# A fitted model's guesses for possibly hypothetical materials (not calculations)

Ir [Fm-3m], dilute Sn solute by ML-r2SCAN meta-GGA -> E_sol relative to the pure solute element 0.57 eV
LiSrInF6 [P-31c] by ML-r2SCAN meta-GGA -> average lattice thermal conductivity κL at 300 K without isotope scattering (Boltzmann transport equation, r2SCAN) 2.12 W m⁻¹ K⁻¹